According to ML-r2SCAN+rVV10, the CsICl₂ (011̄2) [R3̄m]/GaN (101̄0) [P6₃mc] interface has a shortest distance across of 2.31 Å. At the ML-HSE06 with spin–orbit coupling level, the junction between AlSb₀.₀₆₂₅As₀.₉₃₇₅ and AlP₀.₉₃₇₅As₀.₀₆₂₅ on Al₀.₈₇₅Ga₀.₁₂₅P₀.₆₈₇₅Sb₀.₃₁₂₅(110) shows a predicted second layer's gap of 1.94 eV. According to ML-r2SCAN, a neutral O monovacancy in orthorhombic AlBa₂LaO₈Sc₂ [Pmc2₁] (O-rich) has a unrelaxed formation energy of 6.8 eV. At the ML-r2SCAN+U level, tetragonal CaKO₅P [P4/n] shows a density of 2.73 g/cm³.